Estimates, from a fitted model

For each compound: ML-estimated energy of formation [eV/atom]; ML-estimated elastic modulus E [GPa]; ML-estimated volume modulus [GPa]; ML-estimated Debye characteristic temperature [K]; ML-estimated hardness [GPa]
Cs3Bi2I6F3: -1.53 19 15 120 0.67
Fe$_{2.94}$Sc$_{0.06}$O$_{1.098}$: -0.67 130 140 350 6.2
Au$_5$Fe$_2$F$_{21}$: -1.47 34 23 190 2.2
Bi$_2$S$_{2.75}$Se$_{0.25}$I$_{0.006}$: -0.32 48 37 190 1.2
IF$_3$ (iodine(III) fluoride) [#36]: -1.32 23 14 170 1.6
Bi3PO6 [C2]: -1.67 79 67 250 3.7
Na$_6$Cl$_4$O$_2$: -1.80 36 27 300 0.9
Ag3Ga4: -0.03 64 77 220 2.7
BiTe$_2$: -0.11 44 34 160 0.9
Al$_4$Ca$_3$N$_6$O$_{24}$: -1.62 74 57 460 2.6
Zn$_2$CrO$_5$: -1.72 74 64 370 4.3
Sr$_3$N$_2$ (tristrontium dinitride): -0.70 69 61 290 3.4
TiAlPt2: -0.91 130 200 240 5.1
Sn$_3$CuMg$_2$F$_{18}$: -2.85 64 32 350 3.6
CuRuO$_3$: -0.99 170 200 430 10
TiCl$_5$: -1.56 12 7.7 160 0.9